Machine-learning estimates, not calculations

{"compound": "monoclinic HfZrO4 (hafnium zirconium oxide)", "space_group": "Pc", "system": "complex formed by Ta at the Hf position and Ti at the Hf position, an ordered alloy", "method": "estimated HSE06", "binding energy (positive if they attract) (Fermi level at the host's own trapped hole's level) [eV]": -0.06}
{"compound": "cubic C", "space_group": "Fd-3m", "system": "complex formed by In at a substitutional site and a native C interstitial", "method": "surrogate HSE06", "binding energy (positive if they attract) (Fermi level at the conduction band's bottom) [eV]": 1.85}
{"compound": "4H-CSi", "system": "complex formed by As at the C position and interstitial Li", "method": "estimated HSE06", "binding energy (positive if they attract) (As_C(+1) + Li_i(+1) → As_C–Li_i(+2)) [eV]": -0.23}
{"compound": "α-quartz O2Si", "space_group": "P3221", "system": "complex formed by S at the O position and Y at the Si position", "method": "ML-HSE06", "binding energy (positive if they attract) (S_O(+1) + Y_Si(+2) → S_O–Y_Si(+3)) [eV]": 4.07}